Surrogate-model predictions

* rhombohedral perovskite LaAlO₃, pair made of manganese on the lanthanum site and the lanthanum vacancy (Mn_La–V_La): ML-HSE06 (remark: shallow levels aren't counted) trap level Et − Ev (-1/-2) 0.94 eV
* 2H-MoS₂ (P6₃/mmc, No. 194), pair made of rhenium on the molybdenum site and interstitial potassium (Re_Mo–Kᵢ): estimated HSE06 (remark: shallow levels aren't counted) trap level Et − Ev (+1/0) 1.42 eV